Co₂Ir₂LaMg₄Y [Cmmm, #65] by ML-r²SCAN -> Debye temperature 283 K
Ba-Zn-Al compound BaZn₆Al₂ [P4/mmm, #123] by ML-r²SCAN -> Debye temperature 294 K